According to ML-r2SCAN, NaCu3S2 [#12] has an electronic part of the relative permittivity at the r²SCAN level of 7.95. According to ML-r2SCAN, the Zr5O4N4 (211) surface [#216] has an ionisation energy of 4.84 eV. According to ML-HSE06, Ba2Cd2Sb2O [I4/mmm] has an optical dielectric constant of 9.9. According to ML-r²SCAN+rVV10, amorphous Si22.7Ca21O36N20.3 (remark: a learned potential made the glass) has a mass per unit volume of 2.91 g cm⁻³. According to ML-r²SCAN with HSE06's shift, amorphous Hf56Si26Ti18 oxide (remark: a learned potential made the glass; this method failed a lab check) has an estimated Tauc optical gap of 4.39 eV. According to ML-RPBE, the (110) surface of Y4Co3Zn [Pmm2] has an adsorption energy of COOH calculated with the RPBE functional of -1.98 eV. According to ML-r2SCAN, InAlAs2(001) covered by iron germanide has an interface energy per unit area of 1.51 J/m^2. According to ML-r2SCAN, Na2Rh12Sb7 [#174] has a plasma frequency ω_p of 2.03 eV. At the ML-r2SCAN level, Zr5Sc2GaN4 [#166] shows an electron-phonon resistivity at 300 K of 51 μΩ·cm. According to ML-r²SCAN with HSE06 band edges, the F(O) defect in LaYO3 [#62] (in the growth environment that most promotes this defect) (remark: further charges may be stable) has a formation energy (E_F = E_g/2) of -0.75 eV. At the ML-r²SCAN+rVV10 level, amorphous Ni44N36Lu20 oxide (remark: a learned potential made the glass) shows a tensile modulus of 76 GPa. According to ML-r2SCAN, MgCdB2O5 [#2] has a static dielectric constant κ of 8.2. At the ML-r2SCAN level, Ga2AsP(110) covered by RuGa shows an interface energy per unit area of 0.80 J/m^2. At the ML-r2SCAN level, WCr deposited on a-ZrO2 (remark: a learned potential made the glass; this method failed a lab check) shows a Φ_m,eff of 4.06 eV. According to ML-r2SCAN, Zr7Cr2Te12S3 [I4/mmm] (remark: without LO-TO splitting) has a maximum zone-center phonon frequency (no LO-TO splitting) of 335 cm^-1. According to ML-r²SCAN+rVV10, amorphous B0.309C0.289N0.402:H (3 at.% H, mass density 2.925 g cm⁻³) (remark: a learned potential made the glass) has a tensile modulus of 458 GPa. According to ML-r²SCAN+D3, amorphous magnesium-arsenic-antimony-selenium-sulfur (11 at.% Mg, 27 at.% As, 10 at.% Sb, 9 at.% Se and 43 at.% S) (remark: a learned potential made the glass) has a form. energy of -0.31 eV/atom. According to ML-r²SCAN+rVV10 with HSE06 band edges, Pm-3m ScRh3(100) on top of I41/a calcium tungstate (001), lattice match 2 (remark: this method failed a lab check) has an n-type barrier height of 1.01 eV. At the ML-r2SCAN level, Sc3HfZn3Si2 [P-62m] shows a plasma frequency ω_p of 2.65 eV. According to ML-r2SCAN, NiPt2Sn3 [#65] has a K_0 of 134 GPa. At the ML-r2SCAN level, Cu23O12 [P-1] shows an estimated bandgap of 0.00 eV. According to ML-HSE06 with spin–orbit coupling, the Ge0.5Si0.5/Ge0.96875Si0.03125 heterojunction, pseudomorphic on Si(001) (remark: this method failed a lab check) has a band offset VBM(first layer) − VBM(second layer) of -0.51 eV. At the ML-r²SCAN with HSE06's shift level, amorphous Sb68Se27Te5 (remark: a learned potential made the glass; this method failed a lab check) shows an estimated Tauc optical gap of 0.37 eV. According to ML-HSE06 with spin–orbit coupling, Cd0.3125Mg0.6875S0.625Te0.375/Hg0.5625Zn0.4375Se on InP(001) (remark: this method failed a lab check) has a band offset CBM(second layer) − CBM(first layer) of -1.38 eV.